A fitted model's guesses for real and hypothetical materials.

With ML-r²SCAN+rVV10, we obtain for PuFr₂Br₄F₂ (C2/m) a heat of formation with spin-orbit effects included of -2.5 eV/atom.

With ML-r²SCAN, we obtain for Ir₂Li₃H₉ (P6₃/mmc) a heat of formation with spin-orbit effects included of -0.4 eV/atom.

With ML-r²SCAN, we obtain for AuCdPd₆ (P4/mmm) a heat of formation with spin-orbit effects included of -0.2 eV/atom.

With ML-r²SCAN, we obtain for RhTlAsF (P4/nmm) a heat of formation with spin-orbit effects included of -1.0 eV/atom.